Estimated by a model fitted to DFT

monoclinic HfO2, Ag substituting for Hf next to a H interstitial; ML-HSE06 (remark: shallow levels aren't counted); +1/0 ionization level above the VBM: 0.55 eV